Machine-learning estimates, not calculations

| crystal | functional | remark | work of separation [J/m²] |
|---|---|---|---|
| Fe2O3 (10-11)/GaF3 (01-12) | surrogate r²SCAN+rVV10 | - | 0.86 |
| Rh (100)/BaTe3 (001) | surrogate r²SCAN+rVV10 | this method failed a lab check: work of separation | 2.32 |
| SmRh (111)/hexagonal ZnS (0001)A [4H polytype] | surrogate r²SCAN+rVV10 | this method failed a lab check: work of separation | 2.17 |
| P63/mcm Hf5Al3N(10-10) on I4/mmm Y2BiO2(001) | surrogate r²SCAN+rVV10 | - | 2.22 |
| Hf3AlN (001)/Ta2B (101) | surrogate r²SCAN+rVV10 | - | 3.71 |
| Fm-3m Au(111) on P63/mcm Ta5N6(0001) | surrogate r²SCAN+rVV10 | - | 2.81 |
| FePt (001)/YSi (001) | surrogate r²SCAN+rVV10 | - | 3.46 |
| TmAu (111)/GaPO4 (0001) | surrogate r²SCAN+rVV10 | this method failed a lab check: work of separation | 3.33 |
| Sc(0001) on WSi-ended W5Si3(110) (W5Si3 structure) | surrogate r²SCAN+rVV10 | this method has passed no lab check, and failed one on pairs that react | 3.98 |
| P21/c Co2Al9(101) on P63/mmc Co(10-10) | surrogate r²SCAN+rVV10 | - | 3.81 |
| Fm-3m Pt(110) on R3m MoS2(0001) | surrogate r²SCAN+rVV10 | this method failed a lab check: work of separation | 1.75 |
| cubic SrZrO3 (110)/Y2Ti2O7 (110) | surrogate r²SCAN+rVV10 | - | 1.56 |
| Fm-3m Au(100) on Pnma TcP3(100) | surrogate r²SCAN+rVV10 | this method failed a lab check: work of separation | 2.04 |
| I4/mmm Gd2BiO2(001) on I4/mcm W2B(001) | surrogate r²SCAN+rVV10 | - | 3.83 |
| P4/mmm TiAlN2(001) [rock salt (100)] on Pna21 BiInO3(110) | surrogate r²SCAN+rVV10 | this method failed a lab check: work of separation | 1.67 |
| P63/mmc MoS2(0001) on Pnma LaInO3(100) | surrogate r²SCAN+rVV10 | - | 0.46 |